Compound & Space group & Case & Functional & Remark & (0/-1) CTL above the VBM [eV] \\
\hline
strontium fluoride & Pnma, No. 62 & F vacancy & ML-hybrid DFT (HSE06) & further charges may be stable & 8.50 \\
LiNaSbAsO$_6$ & R3, No. 146 & Sb-on-Li antisite defect & ML-hybrid DFT (HSE06) & further charges may be stable & 4.36 \\
Zn$_2$BeTe$_3$ & Cc, No. 9 & Zn-on-Te antisite defect & ML-hybrid DFT (HSE06) & further charges may be stable & 1.45 \\
magnesium selenite & Pnma, No. 62 & N substituting for O & ML-r2SCAN with HSE06 band edges & further charges may be stable & 2.18 \\
CuLi$_6$B$_4$O$_{10}$ & P1, No. 1 & B vacancy & ML-r2SCAN with HSE06 band edges & further charges may be stable & 2.14 \\
Ga4AlSb5 & R3m & Co on Ga's site & ML-r2SCAN+rVV10 with HSE06 band edges & further charges may be stable & 0.11 \\
BaSb2B2O7 & R32 & C on Sb's site & ML-hybrid DFT (HSE06) & further charges may be stable & 1.84 \\
LuLa$_3$O$_6$ & P2$_1$/c, No. 14 & Mg substituting for Lu & ML-DD-RSH-CAM & further charges may be stable & 1.64 \\
BeCd$_3$S$_4$ & P-43m, No. 215 & Ir substituting for Cd & ML-r2SCAN with HSE06 band edges & further charges may be stable & 2.22 \\
ZnLaCsS$_3$ & Cmcm, No. 63 & La-on-Cs antisite defect & ML-r2SCAN+rVV10 with HSE06 band edges & further charges may be stable & 3.34 \\
yttrium disilicate & P2$_1$/c, No. 14 & Cr substituting for Y & ML-r2SCAN with HSE06 band edges & further charges may be stable & 4.76 \\
yttrium oxyfluoride & P4/nmm, No. 129 & vanadium substituting for Y & ML-DD-RSH-CAM & further charges may be stable & 4.77 \\
MgSiSbP & Cc, No. 9 & P vacancy & ML-hybrid DFT (HSE06) & further charges may be stable & 0.94 \\
Bi$_2$BaO$_4$ & C2/m, No. 12 & Sn substituting for Bi & ML-r2SCAN+rVV10 with HSE06 band edges & further charges may be stable & 2.03 \\
ScCaSr$_2$N$_3$ & P4/mmm, No. 123 & C substituting for N & ML-hybrid DFT (HSE06) & further charges may be stable & 0.79 \\
HgCu$_2$SiTe$_3$S & Cm, No. 8 & B substituting for Si & ML-hybrid DFT (HSE06) & further charges may be stable & 0.03 \\
Hg$_2$CdSe$_3$ & Imm2, No. 44 & Al substituting for Cd & ML-hybrid DFT (HSE06) & further charges may be stable & 0.86 \\
Mg3CdTe4 & P-4m2 & Li on Cd's site & ML-r2SCAN+rVV10 with HSE06 band edges & further charges may be stable & 0.48 \\
CuCdAlTe3 & Cm & Li on Cd's site & ML-hybrid DFT (HSE06) & further charges may be stable & 0.05 \\
SnCd$_2$GeP$_4$ & I-4, No. 82 & Al substituting for Ge & ML-r2SCAN with HSE06 band edges & further charges may be stable & 0.02 \\
Ba$_3$P$_6$O$_6$N$_8$ & P-3, No. 147 & N-on-O antisite defect & ML-hybrid DFT (HSE06) & further charges may be stable & 1.37 \\
TlSc$_3$B$_4$O$_{12}$ & P-3, No. 147 & Mn substituting for Sc & ML-DD-RSH-CAM & further charges may be stable & 3.17 \\
SiS2 & P21/c & C on S's site & ML-DD-RSH-CAM & further charges may be stable & 2.77 \\
GaCoTe$_2$ & I-42d, No. 122 & Te-on-Ga antisite defect & ML-hybrid DFT (HSE06) & further charges may be stable & 0.74 \\
TaZnLaSrO$_6$ & Pc, No. 7 & Al substituting for Ta & ML-r2SCAN with HSE06 band edges & further charges may be stable & 0.96 \\
pyrochlore indium germanate & - & N substituting for O & ML-hybrid DFT (HSE06) & further charges may be stable & 1.42 \\
WThS4 & Amm2 & interstitial Th & ML-r2SCAN+rVV10 with HSE06 band edges & further charges may be stable & 1.40 \\
GeS2 & I41/acd & Pd on S's site & ML-hybrid DFT (HSE06) & further charges may be stable & 2.16 \\
lithium hexafluorostannate & P-3m1, No. 164 & F self-interstitial & ML-r2SCAN with HSE06 band edges & further charges may be stable & 3.39 \\
Ca3PbS4 & C2/m & S vacancy & ML-hybrid DFT (HSE06) & further charges may be stable & 2.81 \\
Rb$_2$UO$_9$P$_2$ & Pmmn, No. 59 & Rb vacancy & ML-r2SCAN with HSE06 band edges & further charges may be stable & 1.39 \\
Rb2Pd3Se4 & Fddd & As on Se's site & ML-r2SCAN+rVV10 with HSE06 band edges & further charges may be stable & 0.75 \\